At the ML-r²SCAN level, amorphous Sn80Si8Zn6Al6 oxide (remark: a learned potential made the glass) shows a low-frequency dielectric constant of 13.6.
At the ML-r2SCAN+rVV10 level, amorphous Si60Y36B4 oxide (remark: a learned potential made the glass) shows a Young modulus of 82 GPa.
At the ML-r2SCAN with HSE06 band edges level, a Tb vacancy defect in RuBi6In2Tb3Cl3O17 (Imm2, No. 44) (at the chemical potential limit most favorable to the defect) (remark: further charges may be stable) shows a formation energy for E_F in the middle of the band gap of 1.73 eV.
At the ML-r2SCAN+rVV10 level, AuBa8P5 (P1, No. 1) shows a predicted band gap E_g of 1.09 eV.
At the ML-r2SCAN+rVV10 with HSE06 band edges level, the Pm-3m KMgF3(100)/R-3m Sr3V2O8(0001) heterojunction shows a hole barrier from KMgF3 into Sr3V2O8 of -2.54 eV.
According to ML-r²SCAN, Sn3InNi4Ba2 (P-4m2, No. 115) has an ω_p of 3.76 eV.
At the ML-r2SCAN+rVV10 level, Fm-3m HfN(100) grown on P-31m BaSb2O6(11-20) (remark: this method failed a lab check) shows a work of interfacial separation of 3.61 J/m2.
According to ML-r²SCAN, SnAl2Li2S6 (C2/m, No. 12) (evaluated at temperature T = 300 K) has a lattice thermal conductivity without isotope scattering of 3.16 W m-1 K-1.
According to ML-r2SCAN+rVV10, P6422 TaSi2(10-11) on P63/mmc SrCuAs(11-20), fit 4 (remark: this method failed a lab check) has a work of interfacial separation of 1.81 J/m2.
At the ML-r²SCAN level, C2H3O3PPb (R-3) shows a static dielectric constant κ of 7.7.
At the ML model of a dielectric-dependent hybrid + SOC level, the KxNa1−xTaO3 (x = 0.5)/BaSnO3 interface, coherently strained to (001)-oriented SrZr0.75Hf0.25O3 (remark: this method failed a lab check) shows a hole barrier from K0.5Na0.5TaO3 into BaSnO3 of 0.46 eV.
According to ML-r²SCAN, CuWTi2 (P-3m1, No. 164) has a modulus of rigidity of 57 GPa.
At the ML-r2SCAN+U+rVV10 level, ordered ZnBr0.8Cl1.2 (Pnma, No. 62) shows a predicted band gap E_g of 3.94 eV.
At the ML-r²SCAN level, the (10-13) Sn2Ir3Ba surface (P6/mmm, No. 191) shows a WF of 3.79 eV.
At the ML-r2SCAN+U level, FeCrTi(VO4)3 (R3c) shows a hole effective mass of 10.0 m0.
At the ML-r2SCAN+rVV10 level, BeGdRbS3 (P3, No. 143) shows a conduction-band effective mass of 2.13 m0.